| Crystal | Theory | Result |
|---|---|---|
| BaTe2(112)/SnO2(100) heterojunction, fit 2 | ML-r²SCAN+rVV10 with HSE06 band edges | VBM of BaTe2 relative to SnO2 3.3 eV |
| In2Ge2O7(111)/MoSe2(0001) heterojunction, fit 2 | ML-r²SCAN+rVV10 with HSE06 band edges | VBM of In2Ge2O7 relative to MoSe2 -2.5 eV |